# Neural-network predictions for known or invented materials (not first-principles results)

Q: What does ML-r²SCAN give for MgPdLa2Sb [Cmcm, No. 63]?
A: The rms Fermi velocity is 3.21 ×10⁵ m/s.

Q: What does ML-r²SCAN+rVV10 give for Ca2RuB [R3m, No. 160]?
A: The rms Fermi velocity is 4.56 ×10⁵ m/s.